Estimated by a model fitted to DFT

{"compound": "ZnGa2O4(001) covered by CuZn(110)", "method": "ML-r2SCAN+rVV10", "remark": "this method failed a lab check: a work of adhesion's change between two substrates", "work of separation [J/m²]": 1.06}
{"compound": "cubic ScSb(100) with a fcc Cu(110) overlayer", "method": "ML-r2SCAN+rVV10", "work of separation [J/m²]": 1.85}
{"compound": "C40 NbGe2(0001) with a hexagonal MnSb(10-10) overlayer", "method": "ML-r2SCAN+rVV10", "work of separation [J/m²]": 1.91}
{"compound": "tetragonal BaS3(001) with a cubic CaO(100) overlayer", "method": "ML-r2SCAN+rVV10", "work of separation [J/m²]": 0.32}
{"compound": "monoclinic PbTi3O7(101) with a cubic GaN(110) overlayer", "method": "ML-r2SCAN+rVV10", "work of separation [J/m²]": 0.82}
{"compound": "P42/mnm GeO2(100) on Pmn21 Te2SO7(110)", "method": "ML-r2SCAN+rVV10", "work of separation [J/m²]": 0.37}
{"compound": "cubic Ar(110) with a δ-Ni2Si(100) overlayer", "method": "ML-r2SCAN+rVV10", "remark": "this method failed a lab check: work of separation", "work of separation [J/m²]": 0.22}
{"compound": "tetragonal HgCdTe2(001) [zincblende (100)] with a tetragonal FeF2(001) overlayer", "method": "ML-r2SCAN+rVV10", "work of separation [J/m²]": 0.52}
{"compound": "trigonal CaO2H2(0001) with a cubic RbCaF3(100) overlayer", "method": "ML-r2SCAN+rVV10", "work of separation [J/m²]": 0.54}
{"compound": "MoC(10−11) covered by Ir(001)", "method": "ML-r2SCAN+rVV10", "remark": "this method has passed no lab check, and failed one on pairs that react", "work of separation [J/m²]": 5.48}
{"compound": "P63/mmc AuSn(10-10) on I41/amd WB(112)", "method": "ML-r2SCAN+rVV10", "work of separation [J/m²]": 1.81}
{"compound": "orthorhombic TlI(010) with a hexagonal NiSb(0001) overlayer", "method": "ML-r2SCAN+rVV10", "remark": "this method failed a lab check: work of separation", "work of separation [J/m²]": 1.17}